Estimates from a network trained on simulations for real and hypothetical materials (not simulated directly)

When Ag₂PbSe₄Sn (I222) is calculated with ML-r2SCAN+rVV10, the cohesive energy is 3.31 eV/atom.
We ran ML-r²SCAN on AlAuCr₄ (I4̄2m) and found that its cohesive energy is 3.49 eV/atom.
We ran ML-r²SCAN on Pt15SiBe16 (Cm) and found that its cohesive energy is 5.40 eV/atom.
When NiRhSr₆ (Amm2) is calculated with ML-r²SCAN, the cohesive energy is 2.69 eV/atom.
When C₁₁H₁₂N₂OCd (P1̄) is calculated with ML-r2SCAN+rVV10, the cohesive energy is 4.82 eV/atom.
When BrIN₂Sr₄ (C2) is calculated with ML-r2SCAN+rVV10, the cohesive energy is 3.92 eV/atom.
When CaAgCu (C2/m) is calculated with ML-r2SCAN+rVV10, the cohesive energy is 3.32 eV/atom.
We ran ML-r2SCAN+rVV10 on Ba₃MnPuS₆ (R3̄c) and found that its cohesive energy is 5.04 eV/atom.
We ran ML-r2SCAN+rVV10 on Sc8AsCa3Te4 (R-3m) and found that its cohesive energy is 4.32 eV/atom.
We ran ML-r²SCAN on InZn (Pmma) and found that its cohesive energy is 1.87 eV/atom.
We ran ML-r2SCAN+rVV10 on Nb₂O₇Si (Cccm) and found that its cohesive energy is 6.76 eV/atom.
When Al₈AsP₃S₄ (R3̄m) is calculated with ML-r2SCAN+rVV10, the cohesive energy is 4.30 eV/atom.
We ran ML-r²SCAN on BrP₃Pd₂ (Pbcn) and found that its cohesive energy is 3.78 eV/atom.
We ran ML-r²SCAN on Sc2H4Se (R-3m) and found that its cohesive energy is 3.79 eV/atom.
We ran ML-r2SCAN+rVV10 on Ag₂Br₁₄InMgPuRe (Cc) and found that its cohesive energy is 3.11 eV/atom.
We ran ML-r²SCAN on Ag₃O₅RhSn (C2/m) and found that its cohesive energy is 4.04 eV/atom.
We ran ML-r2SCAN+rVV10 on Hg₄Mg₆Rb₁₀Te₁₅ (C2/c) and found that its cohesive energy is 2.73 eV/atom.
When AuLa₃S₆ (P1̄) is calculated with ML-r²SCAN, the cohesive energy is 5.16 eV/atom.
We ran ML-r²SCAN on Pt3In4 (R-3m) and found that its cohesive energy is 4.35 eV/atom.
We ran ML-r2SCAN+rVV10 on NiGa2Se4 (P-3m1) and found that its cohesive energy is 3.71 eV/atom.
We ran ML-r²SCAN on NPRuTh (P4/nmm) and found that its cohesive energy is 6.61 eV/atom.
When CsF₅NiRb₂ (Immm) is calculated with ML-r²SCAN, the cohesive energy is 3.96 eV/atom.
When Bi₃O₁₄Ru₄Sr (C2) is calculated with ML-r²SCAN, the cohesive energy is 4.75 eV/atom.
We ran ML-r²SCAN on BeAlCrSe4 (Imma) and found that its cohesive energy is 3.89 eV/atom.